# Predictions of a model fitted to DFT for known or invented materials (not first-principles results)

[ML-r²SCAN+rVV10] PbSn2Cd3S6 (#2): Poisson ratio = 0.300
[ML-r2SCAN] Ni12Pd7Ba2 (#174): volume = 15.0 Å³/atom